| Crystal | Space group | System | Method | Remark | Result |
|---|---|---|---|---|---|
| K2Sr2TcN4O4 | C2 | - | ML-DFT (r2SCAN) | - | effective mass of electrons 10 m_0 |
| Ti3Co2Zn3 | P-62m | - | ML-DFT (r2SCAN) | - | estimated band gap 0.0 eV |
| Cu4GeO4 | #123 | - | ML-DFT (r2SCAN) | - | E_f -0.8 eV/atom |
| ScSi3N5 | #11 | (014)-oriented surface | ML-DFT (r2SCAN) | - | E_surf 2.0 J/m² |
| AgLu(OH)3Cl | #11 | (001)-oriented surface, from the bulk band edges | ML-r²SCAN+rVV10 | - | IP 6.0 eV |
| Au7InSb2P2 | #139 | - | ML-DFT (r2SCAN) | - | E_f 0.0 eV/atom |
| amorphous Y21.5In15.2Ta2.3O60.9 | - | - | ML-r²SCAN+rVV10 | a learned potential made the glass | formation energy -3.0 eV/atom |
| Ta2PdGa | #11 | (100)-oriented surface | ML-DFT (r2SCAN) | - | E_surf 1.9 J/m² |
| Cu2ZrTe2S | #12 | - | ML-DFT (r2SCAN) | - | Tr(κL)/3 of the isotopically pure material at 300 K (BTE, r2SCAN functional) 2.6 W/m·K |
| crystalline Nb3Au/amorphous Al2O3 interface, with 7 O/nm² at the interface | - | - | ML-DFT (r2SCAN) | a learned potential made the glass | work per unit area to separate the interface without relaxation 2.0 J/m² |
| La5SbP4 | Immm | - | ML-hybrid DFT (HSE06) | - | estimated band gap 0.0 eV |
| Ca3Sc2MoO9 | C2/m | - | ML-DFT (r2SCAN) | - | hole eff. mass 2.7 m_0 |
| Ru/BeTe(110) | - | - | ML-DFT (r2SCAN) | - | interfacial energy per unit area (γ_int) 1.7 J/m² |
| C2/c Bi2Se3O10(110) on R-3m Sr2NBr(0001), coincidence cell 2 | - | - | ML-r²SCAN+rVV10 | this method failed a lab check | W_sep 0.4 J/m² |
| amorphous Si56Ta37La7 oxide | - | - | ML-DFT (r2SCAN) | a learned potential made the glass | estimated energy gap including band tails 4.0 eV |
| CdInCrSe3 | #31 | (100)-oriented surface | ML-r²SCAN+rVV10 | - | IP 5.0 eV |
| β-AlGaO3/β-Al1.5In0.5O3 heterojunction on a (010) β-Al0.5Ga1.5O3 substrate | - | - | an ML model of a dielectric-dependent hybrid + spin-orbit coupling | this method failed a lab check | conduction band offset ΔEc (positive if lower in β-AlGaO3) -0.4 eV |
| NiGa/AlGaN2(10-10) | - | - | ML-DFT (r2SCAN) | - | interfacial energy per unit area (γ_int) 1.6 J/m² |
| CdS0.8125Te0.1875/GaAs0.3125Sb0.6875 on InP(001) | - | - | ML-HSE06 + spin-orbit coupling | this method failed a lab check | valence band offset ΔEv (positive if lower in GaAs0.3125Sb0.6875) -1.4 eV |
| Cu3TiTa3O11 | #9 | - | ML-r²SCAN+U and HSE06 | - | ε(0) 52 |
| KSb | #19 | antimony-site nitrogen | ML-DD-RSH-CAM | further charges may be stable | ε(0/-) − Ev 1.3 eV |
| monolayer Sb2Te3 on TaN(110) | - | - | ML-r²SCAN+rVV10 with HSE06 band edges | this method failed a lab check | barrier height ΦBn -0.2 eV |
| SrBe3(CO3)4 | #148 | - | ML-DFT (r2SCAN) | - | high-frequency relative permittivity 2.6 |
| amorphous Be0.9Sn0.1O1.1 on 4H-SiC | - | - | ML-r²SCAN with hybrid band edges | a learned potential made the glass; this method failed a lab check | conduction band offset ΔEc (positive if lower in 4H-SiC) 0.6 eV |